Estimates, from a fitted model

ML-estimated band-gap energy [electronvolts]:
Pb$_{2}$Si$_{4}$O$_{9}$F$_{2}$ = 5.0
Cs$_{0.97}$Rb$_{0.03}$ = 3.5
RbAg$_{2}$Sb$_{3}$Se$_{6}$ = 1.4
Rb$_{2}$BaGe$_{3}$Te$_{8}$ = 1.1
Zn$_{0.15}$Pb$_{0.85}$Se = 0.64
Ag$_{6}$Sn$_{2}$Se$_{7}$ (space group C2/c) = 0.9
ZnHoAsO = 1.9
Na$_{0.5}$GePb$_{1.6625}$Co$_{0.0875}$S$_{4}$ = 1.8